Estimates, from a fitted model

Columns: ML-estimated formation enthalpy per atom [eV/atom]; ML-estimated Vickers hardness H_V [GPa]; ML-estimated Debye temperature [kelvins]; ML-estimated thermal conductivity [W/(m K)]; ML-estimated volume per atom [Å³]
Na2NiGeSe4, -0.71 1.5 203 1.1 23.8
ZrTa, -0.04 2.9 164 18 20.5
CoAsO4, -1.34 6.8 409 7.2 11.75
SrCeInPO7, -2.98 6.4 394 2.5 14.03
yttrium monochloride (YCl), -1.82 2.0 246 2.9 26.6
TaSe, -0.67 3.7 239 11 18.90
MnRu2, -0.03 4.9 427 27 13.55
Sr3RbMgH9, -0.51 3.4 374 2.6 14.51
SrTi, 0.10 0.8 189 10 33.8
cesium ditungstate (Cs2W2O7), -2.32 3.2 219 1.3 17.43
CoCu2O4Sn [I-42m], -1.21 4.6 339 4.2 12.53
AlI, -0.49 0.9 172 1.8 32.6
YbSi3Pd3, -0.78 7.2 287 21 16.00
Fe2.0485Ga0.3615Al0.35O4, -1.99 10 600 7.0 10.26
AlSi2, 0.03 5.7 511 55 17.44
FeAlSiO4Cl, -2.64 6.4 486 3.3 13.41
CsReS4, -0.72 1.3 136 1.5 29.5
SrRe2I2Cl8, -1.11 1.4 137 0.66 29.3
Cs2LiErCl6, -2.50 0.9 194 0.73 28.7
hafnium(II) oxide (HfO), -2.80 16 419 13 12.10
Ca5CrO8, -2.95 6.3 491 3.1 13.31
Na3MoN3, -0.47 3.2 389 4.1 15.25
HfAl2.8Zn0.2, -0.41 4.6 445 32 17.05
Cl2IO2Rb [Cmcm], -1.04 0.64 148 0.54 24.6